Estimates, from a fitted model

# ML-estimated energy of formation [eV per atom]; ML-estimated Debye characteristic temperature [kelvins]; ML-estimated melting point [K]
LaO3, -2.44 369 1647
Ca3MoO6, -2.94 505 2280
Al6OsS11, -1.15 388 1423
Mg3In2MoO9, -2.40 512 1786
CsBi2Te2Cl3, -0.96 145 803
Mn4Ga2Sn3Sb4Te16, -0.34 181 913
SnIrSe, -0.45 317 1590
NdIO, -2.98 203 1691
CaLi2I4, -1.60 167 789
ZnF3, -2.06 347 741
K2NaPrCl6, -2.42 209 938
Cs2Se, -1.32 114 919
H3Si3N4Br3, -0.96 266 623
Nd2P, -1.17 261 1960
Ga3CrO6, -2.28 582 2076
Ba0.9Sr0.1F2, -4.18 286 1507